Machine-learning estimates, not calculations

Fm-3m Th(100) on Pnnm Ti2Se(110)
functional: ML-predicted r2SCAN+rVV10
work per unit area to separate the interface into two free surfaces: 2.69 J/m²

CuInTe$_{2}$(110) (I$\bar{4}$2d)/SrCuAs(10$\bar{1}$0) (P6$_{3}$/mmc) interface
functional: ML-predicted r2SCAN+rVV10
work per unit area to separate the interface into two free surfaces: 0.76 J/m²

Ba$_{4}$As$_{2}$O(110) (I4/mmm)/Cu$_{2}$CdSnTe$_{4}$(101) (I$\bar{4}$2m) interface
functional: ML-predicted r2SCAN+rVV10
work per unit area to separate the interface into two free surfaces: 1.1 J/m²

ScN(100) (Fm$\bar{3}$m)/Sb$_{2}$Se$_{3}$(100) (Pnma) interface
functional: ML-predicted r2SCAN+rVV10
work per unit area to separate the interface into two free surfaces: 0.45 J/m²

PaIr$_{3}$(110) (Pm$\bar{3}$m)/TiSi$_{2}$(010) (Cmcm) interface
functional: ML-predicted r2SCAN+rVV10
work per unit area to separate the interface into two free surfaces: 4.84 J/m²

Rh(001)/Sn-terminated Ti$_{2}$SnC(0001) stack
functional: ML-predicted r2SCAN+rVV10
remark: this method has passed no lab check, and failed one on pairs that react
reversible work per unit area to separate the interface into two free surfaces: 4.31 J/m²

GaP(100) (F$\bar{4}$3m)/NaLuS$_{2}$(10$\bar{1}$4) (R$\bar{3}$m) interface
functional: ML-predicted r2SCAN+rVV10
work per unit area to separate the interface into two free surfaces: 0.88 J/m²

TiSi$_{2}$(021) (Cmcm)/SrTiO$_{3}$(110) (Pm$\bar{3}$m) interface
functional: ML-predicted r2SCAN+rVV10
remark: this method failed a lab check: work of separation
work per unit area to separate the interface into two free surfaces: 1.32 J/m²